Estimated by a model fitted to DFT

monoclinic HfO2 [P21/c], Fe on Hf's site next to Ta on Hf's site | ML-predicted HSE06 | Eb for (Fe_Hf–Ta_Hf)• formed from Fe_Hf× + Ta_Hf• (energy cost of separating the pair): 0.08 eV
alpha-Al₂O₃ [R-3c, no. 167], F_O–Cᵢ complex | ML-predicted HSE06 | Eb for (F_O–Cᵢ)••• formed from F_O• + Cᵢ•• (energy cost of separating the pair): -0.46 eV
4H-SiC [P6₃mc, no. 186], F_C–Te_C complex | ML-estimated HSE06 | Eb for neutral defects (energy cost of separating the pair): 1.87 eV
Si-I, Fᵢ–Mnᵢ complex | ML-HSE06 | Eb for (Fᵢ–Mnᵢ)× formed from Fᵢ′ + Mnᵢ• (energy cost of separating the pair): 1.3 eV